ML estimates.

ML-HSE06+D3 run on BrCd5HOS5Zn [P2_1/m] finished: predicted band gap Eg = 2.32 eV